This document contains no calculations or measurements, only machine-learned estimates of what each named method would give. Some random noise has been added.

The surrogate r2SCAN value of the segregation energy (minimum dopant energy over interface sites minus its energy within the semiconductor) for one F atom in an interstitial position at the interface of Si(001) with an overlayer of Na (bcc) (remark: an idealized interface) is about -3.5 eV.
For Ru at an interstitial site at the SiGe(001) face beneath a layer of LaRh2 (remark: an idealized interface), the segregation energy (minimum dopant energy over interface sites minus its energy within the semiconductor) expected from surrogate r2SCAN is -2.57 eV.
With exchange and correlation described by surrogate r2SCAN, the interfacial dopant segregation energy for Cl at an interstitial site at the interface of Si(001) with an overlayer of amorphous La2O3 (remark: an idealized interface; a learned potential made the glass) is -5.6 eV.
The surrogate r2SCAN functional places the interface segregation energy for one Mn atom in an interstitial position at the buried interface of Cu3Se2-covered Si(110) (remark: an idealized interface) at about -1.36 eV.
Surrogate r2SCAN puts the segregation energy (negative when the best interface site is more stable than a site inside the semiconductor) for an interface between Ti5Si3 and Ge(110) containing Ga substituting for Ge (remark: an idealized interface) at -0.5 eV.
For the segregation energy (dopant energy at the best interface site minus that inside the semiconductor) for an extra Ag atom between lattice sites at the plane of contact between Zr5Ge3 and Ge(110) (remark: an idealized interface), the surrogate r2SCAN value is -1.8 eV.
The minimum segregation energy (interface minus semiconductor interior, at the most favourable site) obtained with surrogate r2SCAN for one Ge atom in place of a host Si atom sitting between the Zn film and the Si(111) surface (remark: an idealized interface) is -0.27 eV.
Estimated interfacial segregation energy (energy at the preferred interface site, taking the semiconductor interior as zero) for Cd on Ge(001) with Se on the Ge sublattice at the interface (remark: an idealized interface) (surrogate r2SCAN): -2.30 eV.
Within surrogate r2SCAN, the segregation energy (dopant energy at the best interface site minus that inside the semiconductor) for the As_Si substitutional defect at the interface between Ni3Sb and Si(001) (remark: an idealized interface) comes to about -0.3 eV.
